# Machine-learning estimates for materials that may not exist

Within ML-DFT (r2SCAN), SiSrON glass (23.9 at.% Si, 19.5 at.% Sr, 35.1 at.% O and 21.5 at.% N) (remark: a learned potential made the glass) is found to have a static dielectric constant of 11.
Sn–Ge–As–Te glass (12 at.% Sn, 20 at.% Ge, 20 at.% As and 48 at.% Te) was studied in ML-DFT (r2SCAN) (remark: a learned potential made the glass), where its static dielectric constant equals 30.
aluminum magnesium silicon potassium oxide glass (Mg/(Al+Mg+Si+K) = 0.26, Si/(Al+Mg+Si+K) = 0.21, K/(Al+Mg+Si+K) = 0.11) was studied in ML-DFT (r2SCAN) (remark: a learned potential made the glass), where its static dielectric constant equals 7.3.
Within ML-DFT (r2SCAN), amorphous Mn63Ti37 oxide (remark: a learned potential made the glass) is found to have a static dielectric constant of 17.